Values estimated by a neural network for possibly hypothetical materials.

Within ML-r²SCAN, AlPd₈Au₄ (Cmmm) is found to have an absorptive part ε2 of the interband dielectric function averaged from 800 to 2500 nm of 43.7.
Hf₅In₄Li (P1̄) was studied in ML-r²SCAN, where its absorptive part ε2 of the interband dielectric function averaged from 800 to 2500 nm equals 30.4.
HfRhTiIn (F4̄3m) was studied in ML-r²SCAN, where its absorptive part ε2 of the interband dielectric function averaged from 800 to 2500 nm equals 34.5.
Sr₂Ir₄CoRh₃ (P4̄m2) was studied in ML-r²SCAN, where its absorptive part ε2 of the interband dielectric function averaged from 800 to 2500 nm equals 55.0.
Within ML-r²SCAN, NiNbTcW (F4̄3m) is found to have an absorptive part ε2 of the interband dielectric function averaged from 800 to 2500 nm of 62.6.
Pd5AgS (P4/mmm) was studied in ML-r²SCAN, where its absorptive part ε2 of the interband dielectric function averaged from 800 to 2500 nm equals 39.0.
Within ML-r²SCAN, Sr4AuSnN2 (Amm2) is found to have an absorptive part ε2 of the interband dielectric function averaged from 800 to 2500 nm of 7.7.
Within ML-r²SCAN, Li₂₄Fe₂₀Co₃NiAs₁₈N₆ (I4mm) is found to have an absorptive part ε2 of the interband dielectric function averaged from 800 to 2500 nm of 17.2.
Within ML-r²SCAN, S₄Cu₃Ge (Pmm2) is found to have an absorptive part ε2 of the interband dielectric function averaged from 800 to 2500 nm of 5.1.
Au₂Pt₄BiPb₃ (P312) was studied in ML-r²SCAN, where its absorptive part ε2 of the interband dielectric function averaged from 800 to 2500 nm equals 50.9.
Within ML-r²SCAN, Y₃RuRh₂Al₃ (P6̄2m) is found to have an absorptive part ε2 of the interband dielectric function averaged from 800 to 2500 nm of 42.8.
Cr₂Fe₇CuNi₂N₉ (P4/mmm) was studied in ML-r²SCAN, where its absorptive part ε2 of the interband dielectric function averaged from 800 to 2500 nm equals 33.2.
Sc₂₅Cu₂Pt₁₀Au₃ (I4/mcm) was studied in ML-r²SCAN, where its absorptive part ε2 of the interband dielectric function averaged from 800 to 2500 nm equals 38.8.
Within ML-r²SCAN, HfTiMoRh (P2221) is found to have an absorptive part ε2 of the interband dielectric function averaged from 800 to 2500 nm of 46.7.
La₂NiCu₃Al₄ (P4̄m2) was studied in ML-r²SCAN, where its absorptive part ε2 of the interband dielectric function averaged from 800 to 2500 nm equals 35.1.
Within ML-r²SCAN, BaY₂Pt₆ (P6/mmm) is found to have an absorptive part ε2 of the interband dielectric function averaged from 800 to 2500 nm of 21.1.
Within ML-r²SCAN, Rh₃Zn₅ (I4/mmm) is found to have an absorptive part ε2 of the interband dielectric function averaged from 800 to 2500 nm of 28.3.
Y2OB6 (Pbam) was studied in ML-r²SCAN, where its absorptive part ε2 of the interband dielectric function averaged from 800 to 2500 nm equals 20.7.
Ca2NiBa3Rh4 (P-4m2) was studied in ML-r²SCAN, where its absorptive part ε2 of the interband dielectric function averaged from 800 to 2500 nm equals 27.6.
Within ML-r2SCAN+rVV10, Sr4P (Fdd2) is found to have an absorptive part ε2 of the interband dielectric function averaged from 800 to 2500 nm of 16.4.
PdCu₂Ti (Cmmm) was studied in ML-r²SCAN, where its absorptive part ε2 of the interband dielectric function averaged from 800 to 2500 nm equals 30.5.
Fe₅Cu₅Ir₃Pt₂ (Pm) was studied in ML-r²SCAN, where its absorptive part ε2 of the interband dielectric function averaged from 800 to 2500 nm equals 49.0.
ZrTaZn6 (P63/mmc) was studied in ML-r²SCAN, where its absorptive part ε2 of the interband dielectric function averaged from 800 to 2500 nm equals 29.9.
Within ML-r2SCAN+rVV10, C12H2AgCl2N4 (P2/c) is found to have an absorptive part ε2 of the interband dielectric function averaged from 800 to 2500 nm of 1.9.
Within ML-r²SCAN, CaAg₂Ga₂ (I4/mmm) is found to have an absorptive part ε2 of the interband dielectric function averaged from 800 to 2500 nm of 23.6.
Within ML-r²SCAN, Mg₂RhAl₈ (P4/mmm) is found to have an absorptive part ε2 of the interband dielectric function averaged from 800 to 2500 nm of 64.1.
Sr₂Au (C2/m) was studied in ML-r²SCAN, where its absorptive part ε2 of the interband dielectric function averaged from 800 to 2500 nm equals 28.9.
V₂GeAl (P4/mmm) was studied in ML-r²SCAN, where its absorptive part ε2 of the interband dielectric function averaged from 800 to 2500 nm equals 25.5.
Rh5PdB2 (P3m1) was studied in ML-r²SCAN, where its absorptive part ε2 of the interband dielectric function averaged from 800 to 2500 nm equals 68.6.
Within ML-r²SCAN, Zr₅Ru₄In (P4/mmm) is found to have an absorptive part ε2 of the interband dielectric function averaged from 800 to 2500 nm of 39.9.
Ca₆Ga₂Sb (Immm) was studied in ML-r²SCAN, where its absorptive part ε2 of the interband dielectric function averaged from 800 to 2500 nm equals 20.5.
Within ML-r²SCAN, SiSc₈O₄ (I4/m) is found to have an absorptive part ε2 of the interband dielectric function averaged from 800 to 2500 nm of 27.7.